Task: estimate the ML-r2SCAN+U result for Mg14NiMnO16 in Pmmm, No. 47.
Answer: effective hole mass along the crystallographic c axis 6.2 m0

Task: estimate the ML-r2SCAN+U result for RhIrSbO6 in P4_2nm, No. 102.
Answer: effective hole mass along the crystallographic c axis 4.7 m0

Q: What does ML-r2SCAN meta-GGA give for Cs2MnAlPH4 in P-1, No. 2?
A: The effective hole mass along the crystallographic c axis is 4.0 m0.

Task: estimate the ML-r2SCAN meta-GGA result for AgAlO2 in P63/mmc.
Answer: effective hole mass along the crystallographic c axis 2.87 m0

Q: What does ML-r2SCAN meta-GGA give for PbAl2SiO6 in C2/c, No. 15?
A: The effective hole mass along the crystallographic c axis is 2.07 m0.

Task: estimate the ML-r2SCAN meta-GGA result for NaDyS2 in R-3m, No. 166.
Answer: effective hole mass along the crystallographic c axis 2.22 m0

Q: What does ML-r2SCAN+U give for MgFe2O(AsO4)2 in Pnma?
A: The effective hole mass along the crystallographic c axis is 10.8 m0.

Task: estimate the ML-r2SCAN+U result for TlV2P5O16 in Pc, No. 7.
Answer: effective hole mass along the crystallographic c axis 10.6 m0

Q: What does ML-r2SCAN meta-GGA give for Ba3Sc2WO9 in P-3m1, No. 164?
A: The effective hole mass along the crystallographic c axis is 2.89 m0.

Task: estimate the ML-r2SCAN+rVV10 result for Ba2CaIn2P4 in C2/m, No. 12.
Answer: effective hole mass along the crystallographic c axis 0.72 m0

Q: What does ML-r2SCAN+rVV10 give for KPbLaCl6 in P4_2nm, No. 102?
A: The effective hole mass along the crystallographic c axis is 4.0 m0.

Q: What does ML-r2SCAN meta-GGA give for Sr2Ca2As2O in I4/mmm, No. 139?
A: The effective hole mass along the crystallographic c axis is 1.65 m0.

Q: What does ML-r2SCAN meta-GGA give for Ba7CaAg8As8S24 in P-1, No. 2?
A: The effective hole mass along the crystallographic c axis is 2.08 m0.

Task: estimate the ML-r2SCAN+rVV10 result for KCdHgCl5 in C2/c, No. 15.
Answer: effective hole mass along the crystallographic c axis 2.80 m0

Q: What does ML-r2SCAN meta-GGA give for Li3Tb2Be6As3H12 in P2_1/m, No. 11?
A: The effective hole mass along the crystallographic c axis is 0.70 m0.

Q: What does ML-r2SCAN meta-GGA give for LiHf2(SbO4)3 in R-3c?
A: The effective hole mass along the crystallographic c axis is 3.6 m0.

Q: What does ML-r2SCAN+U give for LaCeAsO2 in C2/m?
A: The effective hole mass along the crystallographic c axis is 1.95 m0.

Q: What does ML-r2SCAN meta-GGA give for SrYAl3O7 in Cmm2, No. 35?
A: The effective hole mass along the crystallographic c axis is 4.1 m0.

Q: What does ML-r2SCAN+U give for Zr2ZnPdO6 in P2_1/c, No. 14?
A: The effective hole mass along the crystallographic c axis is 4.4 m0.

Q: What does ML-r2SCAN meta-GGA give for LaYWC6N12 in P2, No. 3?
A: The effective hole mass along the crystallographic c axis is 2.55 m0.

Q: What does ML-r2SCAN+U give for Ba4CaVCo2O11 in P4/mbm, No. 127?
A: The effective hole mass along the crystallographic c axis is 4.5 m0.

Task: estimate the ML-r2SCAN meta-GGA result for Cs3ZrPo4Te24 in P2_12_12_1, No. 19.
Answer: effective hole mass along the crystallographic c axis 1.56 m0

Task: estimate the ML-r2SCAN+U result for BaSr7Ce2Si6O24 in Amm2, No. 38.
Answer: effective hole mass along the crystallographic c axis 5.9 m0

Q: What does ML-r2SCAN meta-GGA give for Tl-leucite (TlAlSi2O6)?
A: The effective hole mass along the crystallographic c axis is 5.0 m0.

Task: estimate the ML-r2SCAN+rVV10 result for CsPb2Br5 in I4/mcm, No. 140.
Answer: effective hole mass along the crystallographic c axis 4.8 m0

Q: What does ML-r2SCAN meta-GGA give for CaAlGeH in P3m1, No. 156?
A: The effective hole mass along the crystallographic c axis is 0.72 m0.

Task: estimate the ML-r2SCAN meta-GGA result for GdNbO4 in R-3m.
Answer: effective hole mass along the crystallographic c axis 2.93 m0

Q: What does ML-r2SCAN+U give for Ni2IrPd2WO12 in P-3m1, No. 164?
A: The effective hole mass along the crystallographic c axis is 6.6 m0.

Q: What does ML-r2SCAN meta-GGA give for LiSiC2 in P-4n2, No. 118?
A: The effective hole mass along the crystallographic c axis is 1.33 m0.

Task: estimate the ML-r2SCAN+U result for Cu2SiGeTeO7 in R-3m, No. 166.
Answer: effective hole mass along the crystallographic c axis 16.2 m0

Task: estimate the ML-r2SCAN meta-GGA result for RaYb2O4 in Pnma, No. 62.
Answer: effective hole mass along the crystallographic c axis 4.0 m0

Q: What does ML-r2SCAN+U give for MgV2F12 in P-3, No. 147?
A: The effective hole mass along the crystallographic c axis is 13.8 m0.